Estimates for ideal, clean interfaces

ML-r2SCAN+rVV10 predicts that CrB4(101)/NbAs(001) has a work of separation of 4.34 J m-2.
ML-r2SCAN+rVV10 gives Pb(111) in contact with CdF2(110) (remark: this method failed a lab check: a work of adhesion's change between two substrates) a work of separation of 0.65 J m-2.
ML-r2SCAN+rVV10 predicts that MoC(10-10)/HoTe(100) has a work of separation of 2.09 J m-2.
ML-r2SCAN+rVV10 predicts that GeSe(100)/CdAs2(110) has a work of separation of 0.74 J m-2.
ML-r2SCAN+rVV10 gives TaN(11-20) (P-6m2)/HfSiS(001) a work of separation of 1.64 J m-2.
ML-r2SCAN+rVV10 predicts that CoAl(110) in contact with Y2O3(110) (remark: this method failed a lab check: a work of adhesion's change between two substrates) has a work of separation of 1.78 J m-2.
ML-r2SCAN+rVV10 gives hexagonal YSi2(10-10)/YPt3(100) a work of separation of 5.31 J m-2.
ML-r2SCAN+rVV10 predicts that Pnma PtSi(011) on I4/mmm Ca2ZnN2(001) (remark: this method failed a lab check: work of separation) has a work of separation of 2.08 J m-2.